Surrogate-model predictions

At the surrogate HSE06 level, carbon-vacancy-assisted migration of carbon-site indium in 3C-SiC (charge state -1) shows a migration barrier of 5.76 eV. According to surrogate r²SCAN, diffusion of interstitial cobalt in polar orthorhombic HfO2 (charge state +2) has a migration barrier of 2.76 eV.